Using Cd0.2Fe0.8O? Its ML-estimated compression modulus is 145 GPa.
Per our discussion, Mo3S has an ML-estimated bulk modulus of 270 gigapascals.
Zn0.75Mn0.25V2O4 / ML-estimated compression modulus / 145 GPa
ML-estimated bulk modulus B of SrRbF3 is 52 GPa at RT.
Nominal ML-estimated volume modulus of GaP0.3Sb0.7: 67 gigapascals
The tabulated ML-estimated bulk modulus of AgVMo is 261 GPa.